Estimates for ideal, clean interfaces

compound	method	remark	result
trigonal TiTe₂(0001) covered by orthorhombic SrSn(010)	estimated r2SCAN+rVV10	-	work of interfacial separation 0.97 J/m2
tetragonal InGaAs₂(100) [zincblende (110)] covered by cubic antiperovskite Sr₃BiN(110)	estimated r2SCAN+rVV10	-	work of interfacial separation 0.8 J/m2
orthorhombic AlInN₂(010) [wurtzite (10-10)] covered by tetragonal NbAs(001)	estimated r2SCAN+rVV10	this method failed a lab check: work of separation	work of interfacial separation 3.4 J/m2
Al3Sc(111) on GaPO4(01−12) (berlinite structure)	estimated r2SCAN+rVV10	this method failed a lab check: a work of adhesion's change between two substrates	work of separation (WoS) 1.47 J/m2
cubic CsPbF₃(110) covered by hexagonal Nb₃S₄(10-10)	estimated r2SCAN+rVV10	this method failed a lab check: work of separation	work of interfacial separation 0.83 J/m2
body-centered cubic W(110) covered by tetragonal InBi(102)	estimated r2SCAN+rVV10	-	work of interfacial separation 2.48 J/m2
cubic Xe(100) covered by stannite-type Cu₂CdGeTe₄(110)	estimated r2SCAN+rVV10	-	work of interfacial separation 0.14 J/m2
trigonal Te(10-10) covered by orthorhombic GdAlO₃(100)	estimated r2SCAN+rVV10	-	work of interfacial separation 0.32 J/m2